Machine-learning estimates, not calculations

{"formula": "cubic Ta3Al2C(100)/NaCl-type NdN(100) interface", "xc": "ML-r2SCAN+rVV10", "remark": "this method failed a lab check: work of separation", "work of separation [J/m²]": 2.52}
{"formula": "orthorhombic LaRh(010)/chalcopyrite CuInTe2(103) interface", "xc": "ML-r2SCAN+rVV10", "remark": "this method failed a lab check: work of separation", "work of separation [J/m²]": 1.41}
{"formula": "hexagonal ZrNi3(0001)/rhombohedral ZrCl2(0001) interface", "xc": "ML-r2SCAN+rVV10", "remark": "this method failed a lab check: work of separation", "work of separation [J/m²]": 0.38}
{"formula": "cubic ScSe(100)/hexagonal MoC(11-20) interface", "xc": "ML-r2SCAN+rVV10", "work of separation [J/m²]": 2.24}
{"formula": "CaF2-type NiSi2(110)/monoclinic Ni5Ge3(100) interface", "xc": "ML-r2SCAN+rVV10", "work of separation [J/m²]": 3.14}
{"formula": "cubic RuAl(100)/tetragonal GeO2(100) interface", "xc": "ML-r2SCAN+rVV10", "remark": "this method failed a lab check: work of separation", "work of separation [J/m²]": 2.95}
{"formula": "cubic SrS(100)/rhombohedral LaCuO2(01-12) interface", "xc": "ML-r2SCAN+rVV10", "work of separation [J/m²]": 0.64}
{"formula": "cubic RuAl(110)/tetragonal ZrH2(101) interface", "xc": "ML-r2SCAN+rVV10", "work of separation [J/m²]": 3.37}